ML-r2SCAN+SOC gives Tl$_{2}$K$_{3}$CsCl$_{6}$ (C2/m, No. 12) a linear spin-splitting coefficient of the conduction band of 0.0000 eV Å.

ML-r2SCAN+SOC predicts that Ba3BiN (Pm-3m) has a linear spin-splitting coefficient of the conduction band of 0.0000 eV Å.

ML-r2SCAN+SOC predicts that C10H18SrN4O8 (C2/m) has a linear spin-splitting coefficient of the conduction band of 0.0000 eV Å.

ML-r2SCAN+SOC predicts that K21ZnGa2Au7S18 (R-3c) has a linear spin-splitting coefficient of the conduction band of 0.0000 eV Å.

ML-r2SCAN+SOC predicts that RbGeSe$_{4}$ (P2$_{1}$/c, No. 14) has a linear spin-splitting coefficient of the conduction band of 0.0000 eV Å.

ML-r2SCAN+SOC predicts that Pt$_{3}$Sr$_{2}$O$_{8}$ (C2/m, No. 12) has a linear spin-splitting coefficient of the conduction band of 0.0000 eV Å.

ML-r2SCAN+SOC gives Ba$_{3}$Na$_{3}$Ge$_{4}$BiO$_{15}$ (P2$_{1}$, No. 4) a linear spin-splitting coefficient of the conduction band of 0.0662 eV Å.

ML-r2SCAN+SOC predicts that Zn$_{3}$Sb$_{2}$P$_{4}$ (Pc, No. 7) has a linear spin-splitting coefficient of the conduction band of 0.2189 eV Å.